Ga4As3P (space group P-43m) was studied in ML-r2SCAN, where its birefringence equals 0.00.
Within ML-HSE06, cubic Na<sub>3</sub>BiS<sub>3</sub> (space group #198) is found to have a birefringence of 0.00.
Within ML-r2SCAN, rhombohedral MgZnS<sub>2</sub> (space group #160) is found to have a birefringence of 0.02.
tetragonal Sr<sub>3</sub>In<sub>2</sub>(PO<sub>4</sub>)<sub>4</sub> (space group #139) was studied in ML-HSE06, where its birefringence equals 0.02.
AgZn3(SeO3)4 (space group C2) was studied in ML-HSE06, where its birefringence equals 0.23.
cubic La<sub>2</sub>Zr<sub>2</sub>O<sub>7</sub> (lanthanum zirconate) (space group #227) was studied in ML-HSE06, where its birefringence equals 0.00.
rhombohedral SrTe<sub>2</sub>O<sub>2</sub>N<sub>2</sub> (space group #161) was studied in ML-r2SCAN, where its birefringence equals 0.34.
Within ML-HSE06, of the electrons alone, at long wavelengths, cubic Sc<sub>3</sub>Al<sub>2</sub>B<sub>3</sub>O<sub>12</sub> (space group #230) is found to have a birefringence of 0.00.